Task: estimate the ML-r2SCAN+rVV10 result for Al2B2O4(OH)4·6H2O (P-1, triclinic).
Answer: hole eff. mass 11.9 m_0

Q: What does ML-r2SCANh give for BaBe2(PO4)2 (P-3m1)?
A: The static dielectric constant ε0 is 7.9.

Q: What does an ML model of a dielectric-dependent hybrid + SOC give for a KNbO3/Ba0.5Sr0.5TiO3 heterostructure (substrate: SrTiO3(001)) (remark: this method failed a lab check)?
A: The conduction band lineup (Ba0.5Sr0.5TiO3 measured from KNbO3) is 0.64 eV.

Q: What does ML-r2SCAN+rVV10 give for a neutral Se monovacancy in Fe1 Li1 Se2 (P42/mcm, tetragonal) (Se-rich limit)?
A: The formation energy is 2.61 eV.

Q: What does ML-HSE06 give for amorphous Si52Ti34Mg14 oxynitride with 5% N (remark: a learned potential made the glass)?
A: The predicted electronic gap counting tail states is 3.89 eV.

Q: What does ML-r2SCAN+rVV10 give for non-crystalline Ti49In8Te17S26 (remark: a learned potential made the glass)?
A: The ρ is 5.00 g/cm3.

Task: estimate the ML-r2SCAN result for Ca2LaYCu10As4P4 (P4mm).
Answer: formation enthalpy -0.68 eV/atom

Task: estimate the ML-r2SCAN result for Ga1 Ge1 O3 (C2/c, monoclinic).
Answer: hole eff. mass 1.89 m_0